Machine-learning estimates, not calculations

Crystal & Symmetry & System & Method & Remark & Result \\
\hline
3C-silicon carbide & - & ruthenium–vacancy pair moving on the carbon sublattice, q = -2 & estimated DFT-HSE06 & - & migration barrier 4.71 eV \\
BeO & P63mc & C migration by the interstitial mechanism, wurtzite, charge +2 & ML-predicted DFT-HSE06 & - & migration barrier 1.99 eV \\
α-quartz silicon dioxide & - & complex formed by zirconium on the silicon site and an interstitial beryllium atom & ML-predicted DFT-HSE06 & - & binding energy Eb (Zr_Si^{0} + Be_i^{+} ⇌ (Zr_Si–Be_i)^{+}, energy cost of separating the pair) 1.15 eV \\
IGZO & P2/m & complex formed by germanium on the zinc site and silicon on the oxygen site, atomically ordered alloy & estimated DFT-HSE06 & shallow levels aren't counted & transition level (8+/6+) below Ec 2.43 eV \\
c-boron nitride & - & complex formed by calcium on the boron site and rhenium on the boron site & ML-DFT-HSE06 & shallow levels aren't counted & acceptor level (0/-) above Ev 4.47 eV \\
beta-gallium(III) oxide & - & complex formed by iron on the gallium site and rhenium on the gallium site & estimated DFT-HSE06 & shallow levels aren't counted & double donor level (2+/+) below Ec 1.8 eV \\
monoclinic ZrO2 & P21/c & Ba on Zr's site next to Hf on Zr's site & estimated DFT-HSE06 & - & binding energy Eb (Ba_Zr^{0} + Hf_Zr^{0} ⇌ (Ba_Zr–Hf_Zr)^{0}, energy cost of separating the pair) 0.04 eV \\
zinc blende gallium(III) phosphide & F-43m & complex formed by potassium on the gallium site and sulfur on the phosphorus site & estimated DFT-HSE06 & - & binding energy Eb (EF at the VBM, energy cost of separating the pair) 0.66 eV \\
diamond-cubic silicon & - & tantalum diffusing interstitially, q = +2 & surrogate DFT-r2SCAN & - & migration barrier 2.37 eV \\
diamond-cubic germanium & - & complex formed by a substitutional cadmium impurity and an interstitial oxygen atom & estimated DFT-HSE06 & - & binding energy Eb (Cd_Ge^{2-} + O_i^{0} + 2 h⁺ ⇌ (Cd_Ge–O_i)^{0}, energy cost of separating the pair) 0.1 eV \\
corundum aluminum oxide & - & molybdenum diffusing interstitially, q = +4 & ML-DFT-r2SCAN & - & migration barrier 3.79 eV \\
bixbyite indium(III) oxide & Ia-3 & complex formed by tungsten on the indium site and an interstitial lithium atom & surrogate DFT-HSE06 & - & binding energy Eb (EF at midgap, energy cost of separating the pair) -0.97 eV \\